Values estimated by a neural network for known or invented materials:

Au3P4 (No. 11) by ML-r2SCAN+rVV10 → estimated band gap 0.0 eV
trigonal Ti6O(0001) on top of rhombohedral thallium(I) oxide (0001) by ML-r2SCAN+rVV10 with HSE06 band edges (remark: this method failed a lab check) → n-SBH -0.2 eV
C17H12IFSe2O (No. 2) by ML-r2SCAN+rVV10 → hole eff. mass 6 m₀
NaSbO3/K0.5Na0.5NbO3 on La0.5Bi0.5Al0.25Sc0.75O3(001) by an ML model of a dielectric-dependent hybrid + spin-orbit coupling (remark: this method failed a lab check) → E_v(NaSbO3) - E_v(K0.5Na0.5NbO3) -0.7 eV
double-layer MgBr2 by ML-r2SCAN+rVV10 (remark: this method failed a lab check) → separation work 0.17 J/m2
Hf4Ta6Nb2Pd3 (No. 10) by ML-r2SCAN → unscreened plasma frequency 3.7 eV
BaCa5MnPHF10 (No. 8) by ML-r2SCAN → estimated band gap 2.0 eV
Be4AlC2HS (P21/c) by ML-r2SCAN → average electron effective mass 0.5 m₀
K2Ba2Te3 (No. 166) by ML-HSE06 → estimated band gap 2.7 eV
BaMg3Cu (No. 221), neutral vacant Cu site (VCu), copper-rich environment by ML-r2SCAN → formation energy E_f 0.9 eV
junction between SrTi0.5Zr0.5O3 and Pb0.5Ba0.5HfO3, strained to SrZr0.5Hf0.5O3 (001) by an ML model of a dielectric-dependent hybrid + spin-orbit coupling (remark: this method failed a lab check) → E_v(SrZr0.5Ti0.5O3) - E_v(Ba0.5Pb0.5HfO3) -0.6 eV
rhombohedral KErS2(10-14) on top of cuprite cuprous oxide (111) by ML-r2SCAN+rVV10 (remark: this method failed a lab check) → interface separation energy 1.2 J/m2
α-Ga2O3(0001) covered by VPd3 by ML-r2SCAN → areal energy density of the interface 1.3 J/m2
NbIn4Si2Sn6Sb3 (P4mm) by ML-r2SCAN+rVV10 → estimated band gap 0.0 eV
AlGaSb2(001) covered by Nb3Os by ML-r2SCAN → areal energy density of the interface 0.8 J/m2
a-Zr0.87Ge0.13O2 by ML-r2SCAN+rVV10 (remark: a learned potential made the glass) → density 5.4 g/cm3
TlThF5 (No. 14) by ML-r2SCAN+rVV10 → formation energy -3.8 eV per atom
CdSe2 (No. 205), antisite Se on the Cd sublattice (SeCd), growth conditions giving the lowest defect formation energy by ML-r2SCAN+rVV10 with HSE06 band edges (remark: further charges may be stable) → formation energy (E_F = E_g/2) 0.9 eV
In3Ga6Co3Sn4Pt6 (No. 63) by ML-r2SCAN → unscreened plasma frequency 3.7 eV
(111) NaZn4O8 surface (No. 12) by ML-r2SCAN → workfunction 5.4 eV
Lu(BF4)3 (Fm-3c) by ML-r2SCAN → average electron effective mass 0.9 m₀
TlLaO2 (R-3m), (0001) surface by ML-r2SCAN → ionization potential 5.1 eV
Rb3Pr2ScTe6 (C2/m) by ML-r2SCAN+rVV10 → hole eff. mass 0.5 m₀
F-43m BP(100) on F-43m ZrCoBi(100) by ML-r2SCAN+rVV10 with HSE06 band edges → E_v(BP) - E_v(ZrCoBi) 0.3 eV
bilayer PbS3 by ML-r2SCAN+rVV10 (remark: this method failed a lab check) → separation work 0.34 J/m2
SrB4S7 (No. 31) by ML-DD-r2SCANH with spin-orbit coupling → estimated band gap 4.2 eV
HfMoTc (Cmcm), (001) surface by ML-r2SCAN → surface energy σ 2.8 J/m2
crystalline Re3Ni electrode on a-HfO2 by ML-r2SCAN (remark: a learned potential made the glass) → W_sep (unrelaxed) 2.1 J/m2
ScZrPt2SbSe (No. 115) by ML-r2SCAN+rVV10 → incompressibility 131 GPa
ZrTi3Co2 (No. 63) by ML-r2SCAN → elastic shear modulus 43 GPa
Fm-3m CaF2(111) on Pnma GdAlO3(110) by ML-r2SCAN+rVV10 (remark: this method failed a lab check) → interface separation energy 1.2 J/m2
CeTiO4 (P2/c) by ML-r2SCAN, quasi-harmonic to first order → r²SCAN orientation-averaged coefficient of linear thermal expansion at 300 K 8 ppm/°C